1. MgB2(0001) (P6/mmm)/PbTe(111) (Fm-3m), fit 2: ML-r²SCAN+rVV10 (remark: this method failed a lab check) ideal work of separation (W_sep) 1.13 J/m^2
2. La2RuGa (Amm2): ML-r²SCAN+rVV10 predicted band-gap energy 0.00 eV
3. Li3PO4 (Pmn21): ML-r²SCAN+U G 46.3 GPa
4. Eu2GeOsO8 (C2): ML-r²SCAN predicted band-gap energy 0.00 eV